{"formula": "Hg₀.₄₃₇₅Cd₀.₁₈₇₅Mg₀.₃₇₅Te–MgSTe (Te fraction 0.625) heterointerface (substrate: CdTe(001))", "xc": "ML-HSE06+SOC", "remark": "this method failed a lab check", "CBM of the second layer relative to the first layer [eV]": 0.9}
{"formula": "Ba5Sb4", "sg": "Cmce", "case": "C on Sb's site", "xc": "ML-DD-RSH-CAM", "remark": "further charges may be stable", "(-/0) thermodynamic transition level above the valence band edge [eV]": 0.6}
{"formula": "interface between Ba(110) and Ti-terminated Ti₃SiC₂(0001)", "xc": "ML-r²SCAN+rVV10", "remark": "this method failed a lab check", "ideal work of separation (W_sep) [J/m²]": 1.9}
{"formula": "amorphous W5Sb6Te89", "xc": "ML-r²SCAN+rVV10", "remark": "a learned potential made the glass", "Young's modulus (Y) [GPa]": 20}